Be in W at 550 K by ML-r2SCAN -> free energy of solute segregation to grain boundaries -1.9 eV
ScAgAuGa2 in #129 by ML-r2SCAN -> predicted E_g 0.0 eV